- high-temperature BaGeO3, Ge-on-Ba antisite defect: ML-r2SCAN with HSE06 band edges (remark: further charges may be stable) (0/-) CTL above the VBM 4.56 eV
- monolayer SnS2 on TiSe2: ML-r2SCAN+rVV10 with HSE06 band edges (remark: this method failed a lab check) ΦBn 0.51 eV
- Hf7SiO16 (P-4m2): ML-hybrid DFT (HSE06) predicted bandgap 6.25 eV
- Nb(110) on TiSi-ended Ti5Si3(10−11) (Mn5Si3 structure): ML-r2SCAN+rVV10 (remark: this method failed a lab check) work of separation W_sep 3.92 J/m^2